Estimates, from a fitted model

Figure 3. Structure of LaBeAgP2 [#164], whose ML-estimated lattice constant c is 6.6 ångströms.